CaTe2SnO6 in Aem2 was studied in ML-r2SCAN, where its electron polaron coupling constant α equals 3.1.